Estimates, from a fitted model

# ML-estimated linear expansion coefficient [10⁻⁶/K]
K<sub>2</sub>Ni<sub>2</sub>(SeO<sub>4</sub>)<sub>3</sub> = 21
BaYO4B = 9
H2Si2O5 [Ccc2] = 12
Te<sub>4</sub>OsO<sub>6</sub>F<sub>8</sub> = 19
Ca<sub>4</sub>LaIn<sub>3</sub>O<sub>10</sub> = 10
IB2 = 15
Ti<sub>3</sub>GaCO [P6<sub>3</sub>/mmc, #194] = 9
Sn0.997S0.3Se0.7 = 16
Hf<sub>2</sub>RhS = 9
Ba4ErB3O10 = 11
Au<sub>2</sub>N<sub>3</sub> [Fdd2, #43] = 16
Sb<sub>3</sub>P<sub>4</sub> = 10
Fe<sub>2</sub>Sn<sub>2</sub>Ni = 15
SrRbCl3 = 31
Ir<sub>0.59</sub>Re<sub>0.41</sub> = 5.5
BaSn(InO3)2 = 9
Ca<sub>3</sub>Si<sub>3</sub>Bi<sub>2</sub>O<sub>12</sub> = 9
PdTe<sub>0.88</sub>Bi<sub>0.12</sub> = 15
Cs<sub>2.7</sub>Rb<sub>0.3</sub>NaMo<sub>2</sub>O<sub>8</sub> = 30
V<sub>0.8758</sub>Mo<sub>0.0762</sub>Au<sub>2</sub> = 14
NH4H2PSe4 = 26
PdTe<sub>3</sub> = 15
HfIr = 8
CaIr<sub>2</sub>O<sub>4</sub> = 8
SrTiF<sub>6</sub> = 11
Ba<sub>0.41</sub>Mg<sub>0.41</sub>Al<sub>0.405</sub>Si<sub>0.775</sub>O<sub>3</sub> [R-3, #148] = 9
LiAsCl<sub>6</sub> = 33
EuPt<sub>5</sub> = 8
Rb<sub>0.2</sub>K<sub>0.8</sub>Br = 39
RhHfInC [P63/mmc] = 10
Ga2SiO5 = 7.0
Ti<sub>6</sub>Br<sub>2</sub>O<sub>11</sub> = 10